Predictions of a model fitted to DFT (not simulated directly).

| compound | symmetry | theory | rigidity modulus [GPa] |
|---|---|---|---|
| Y5Ga3Cu14Ni7Sn21 | P-1 | ML-r²SCAN | 46 |
| PdSi4As4 | P1 | ML-r²SCAN | 44 |